Every entry in this file is a machine-learned estimate of what the listed functional would return, not a calculated or measured result. Some random noise has been added.

The neutral binding energy (referenced to the two isolated neutral defects, positive if pairing is favoured) that ML-predicted HSE06 assigns to Mo at an interstitial site with interstitial Pd as its nearest neighbour in LaAlO3 is 1.26 eV.
Estimated defect-pair binding energy (all species neutral, positive for attraction) for θ-Al2O3 with a single Mg atom replacing Al sitting right next to Sb at a site normally held by O (ML-predicted HSE06): 1.9 eV.
Density functional theory with ML-predicted HSE06 puts the defect-pair binding energy (all species neutral, positive for attraction) for polar orthorhombic HfO2 with substitutional Br on the O site sitting right next to Al on the Hf sublattice at 6.0 eV.
Modelling wurtzite BeO with a single F atom replacing O sitting right next to one Ru atom in place of a host Be atom with ML-predicted HSE06, one finds that the binding energy (drop in energy from two distant neutral defects to one neutral pair) is 1.3 eV.
System: the Pd interstitial immediately neighbouring the Co_i defect in bulk 2H-MoS2; functional: ML-predicted HSE06; pair binding strength (energy by which the neutral pair lies below its separate neutral constituents): about 1.1 eV.
For reference, the ML-predicted HSE06 neutral-pair binding energy (positive when the pair is more stable than its separate neutral parts) for substitutional Na on the B site and a single C atom replacing N in adjacent positions in the bulk hexagonal BN lattice is 1.42 eV.
For a system consisting of an interstitial Au atom directly beside Bi occupying one O site in quartz-type GeO2, the ML-predicted HSE06 complex binding energy (sum of the two neutral formation energies minus that of the neutral pair) is 0.5 eV.
As for the C interstitial and the Co interstitial in adjacent positions in the HfO2 (Pca21) lattice (remark: all defects neutral), the pairwise binding energy with ML-predicted HSE06 comes out at 3.44 eV.
Within ML-predicted HSE06, the pair dissociation energy (energy needed to split the neutral pair into isolated neutral defects) for Cd on the Si sublattice adjacent to Cd on the Si sublattice in β-Si3N4 comes to -0.02 eV.
For the 1NN complex of an extra H atom between lattice sites with Te on the O sublattice in monoclinic HfO2, the neutral complex binding energy expected from ML-predicted HSE06 is 0.03 eV.
As for a single O atom replacing N adjacent to one O atom in place of a host N atom in β-Si3N4, the neutral complex binding energy with ML-predicted HSE06 comes out at about 1.22 eV.
The ML-predicted HSE06 prediction for the pairwise binding energy of In0.5Ga0.5As, with In and Ga in alternate (001) planes (the real alloy is mostly random) with Si substituting for As sitting right next to one vanadium atom in an interstitial position (remark: all defects neutral) is about 1.1 eV.
Using ML-predicted HSE06, we find that the complex binding energy (sum of the two neutral formation energies minus that of the neutral pair) for a single Li interstitial with a single B interstitial as its nearest neighbour in MgO (Fm-3m) is about 2.0 eV.
ML-predicted HSE06 predicts the pair stabilization energy (energy saved by combining two neutral defects into a neutral complex) for the Ge_In substitutional defect with a single N atom replacing O as its nearest neighbour in bixbyite In2O3 to be 2.5 eV.
We report the ML-predicted HSE06 pair binding strength (energy by which the neutral pair lies below its separate neutral constituents) for the first-neighbour pair formed by C occupying one Te site and a single Ag interstitial in ZnTe (F-43m) as 2.1 eV.
For reference, the ML-predicted HSE06 pair binding strength (energy by which the neutral pair lies below its separate neutral constituents) for the nearest-neighbour pair of Sb substituting for O and the vanadium interstitial in La2O3 (P-3m1) is about 3.32 eV.
For the binding energy (cost of moving the two defects far apart, all species neutral) of quartz-type GeO2 containing the Na-on-Ge substitution and Ag substituting for Ge as nearest neighbours, ML-predicted HSE06 yields about 1.8 eV.
Density functional theory with ML-predicted HSE06 puts the neutral binding energy (referenced to the two isolated neutral defects, positive if pairing is favoured) for a complex of the Ba_Ge substitutional defect and a single O vacancy at nearest-neighbour separation in quartz-type GeO2 at 5.5 eV.
